A fitted model's guesses for real and hypothetical materials:

Task: estimate the ML-r2SCAN result for LaYRu2Ge4 [R3m].
Answer: bare intraband plasma frequency ħω_p 3.27 eV

Q: What does ML-r2SCAN give for Y4Ga3Ge3C3 [R-3]?
A: The T_D is 384 K.